- tetragonal ScTi4O5 (#87): ML-PBEsol ρ(300 K) 46.3 micro-ohm cm
- LaPd3 (100)/BiCuS2 (001): ML-r²SCAN+rVV10 with HSE06 band edges (remark: this method failed a lab check) electron Schottky barrier 0.10 eV
- monoclinic IrMoTe4 (#8): ML-r²SCAN+rVV10 estimated band gap 0.00 eV
- monoclinic HoScCo5Sn4Ge4 (#6): ML-r2SCAN (remark: 4f levels left out) estimated band gap 0.00 eV
- orthorhombic Ba3UTe7 (#44): ML-r2SCAN G 15.2 GPa
- tetragonal ZnLaBi (#139), (001) facet: ML-r2SCAN work function Φ 3.49 eV
- monoclinic CsInSb4 (#5), (110) facet: ML-r2SCAN surface energy per unit area 0.24 J/m²
- monoclinic CdPSe2S (#12): ML-r²SCAN+rVV10 hole eff. mass 0.78 m_e